Estimates for ideal, clean interfaces

formula & functional & remark & interfacial work of separation [J/m^2] \\
\hline
Ti(0001) on SiO2(101) (α-cristobalite structure) & ML-r2SCAN+rVV10 & this method failed a lab check: a work of adhesion's change between two substrates & 1.77 \\
Y2C3 (100) [I-43d] deposited on IrP3 (100) [Im-3] & ML-r2SCAN+rVV10 & this method failed a lab check: work of separation & 2.47 \\
Fm-3m Pt(100) on Pm-3m PrHg(110) & ML-r2SCAN+rVV10 & - & 4.19 \\
Ba2OTe (001) [P4/nmm] deposited on BaCu2O2 (001) [I41/amd] & ML-r2SCAN+rVV10 & - & 0.7 \\
BaSe3 (101) [P-421m] deposited on Ba2Bi2O5 (10-1) [P21/c] & ML-r2SCAN+rVV10 & - & 0.66 \\
Ta5Ge3 (110) [I4/mcm] deposited on K2Te (110) [Fm-3m] & ML-r2SCAN+rVV10 & this method failed a lab check: work of separation & 0.99 \\
SrSn2As2 (0001) [R-3m] deposited on ZnTe (110) [F-43m] & ML-r2SCAN+rVV10 & this method failed a lab check: work of separation & 0.26 \\
Fm-3m Ag(111) on I-42d AgGaTe2(101) & ML-r2SCAN+rVV10 & this method failed a lab check: work of separation & 1 \\
Hf5Ge3 (10-11) [P63/mcm] deposited on PaN (111) [Fm-3m] & ML-r2SCAN+rVV10 & - & 3.07 \\
Zr5Al3C (10-10) [P63/mcm] deposited on AlInP2 (112) [P-4m2] [zincblende (110)] & ML-r2SCAN+rVV10 & this method failed a lab check: work of separation & 2.14 \\
TbMg (111) [Pm-3m] deposited on Co (0001) [P63/mmc] & ML-r2SCAN+rVV10 & - & 3.02 \\
Fm-3m Co(111) on R-3m Bi4Te3(01-15) & ML-r2SCAN+rVV10 & this method failed a lab check: work of separation & 1.75 \\
Pa (110) [I4/mmm] deposited on Pd7Se2 (001) [P21/c] & ML-r2SCAN+rVV10 & - & 4.32 \\
C2/m Ni3Sn4(001) on Fm-3m LaS(100) & ML-r2SCAN+rVV10 & - & 1.66 \\
Ru (0001) [P63/mmc] deposited on LiF (100) [Fm-3m] & ML-r2SCAN+rVV10 & this method failed a lab check: work of separation & 0.34 \\
Ga2O3 (100) [C2/m] deposited on SrZrO3 (110) [Pm-3m] & ML-r2SCAN+rVV10 & - & 1.24 \\
PbSe (100) [Fm-3m] deposited on RbNdSe2 (0001) [R-3m] & ML-r2SCAN+rVV10 & - & 0.24 \\
Ni3Se2 (10-11) [R32] deposited on CaIn2P2 (10-10) [P63/mmc] & ML-r2SCAN+rVV10 & this method failed a lab check: work of separation & 0.62 \\
NiSb (10-10) [P63/mmc] deposited on NaN3 (01-12) [R-3m] & ML-r2SCAN+rVV10 & this method failed a lab check: work of separation & 0.24 \\
Cmc21 MoP2(010) on R3m GeTe(11-20) & ML-r2SCAN+rVV10 & this method failed a lab check: work of separation & 0.67 \\
Be (0001) [P63/mmc] deposited on Sr (10-10) [P63/mmc] & ML-r2SCAN+rVV10 & - & 1.88 \\
Fe (110) [Im-3m] deposited on ZnS (110) [F-43m] & ML-r2SCAN+rVV10 & this method failed a lab check: work of separation & 1.74 \\
Pnnm Pd2B(101) on P-6m2 WC(11-20) & ML-r2SCAN+rVV10 & - & 4.28 \\
Fm-3m La(100) on Im-3m Mo(110) & ML-r2SCAN+rVV10 & - & 3.02 \\
ZrTe2 (0001) [P-3m1] deposited on Ru (10-10) [P63/mmc] & ML-r2SCAN+rVV10 & - & 1.75 \\
NiB (111) [Cmcm] deposited on NaLuS2 (0001) [R-3m] & ML-r2SCAN+rVV10 & this method failed a lab check: work of separation & 0.55 \\
GaN (10-10) [P63mc] deposited on LaCuOSe (101) [P4/nmm] & ML-r2SCAN+rVV10 & - & 1.09 \\
Sc2C (0001) [P-3m1] deposited on Ti3Al (0001) [P63/mmc] & ML-r2SCAN+rVV10 & - & 3.14 \\
AlB2 (10-11) [P6/mmm] deposited on ScNi2 (111) [Fd-3m] & ML-r2SCAN+rVV10 & - & 4.09 \\
Ti3B4 (001) [Immm] deposited on Ni2In3 (10-10) [P-3m1] & ML-r2SCAN+rVV10 & - & 3.46 \\
I4/mmm Pt2Si(101) on P61 In2Se3(10-10) & ML-r2SCAN+rVV10 & this method failed a lab check: work of separation & 1.31 \\
WSi2 (101) [I4/mmm] deposited on LuMg (100) [Pm-3m] & ML-r2SCAN+rVV10 & - & 3.47 \\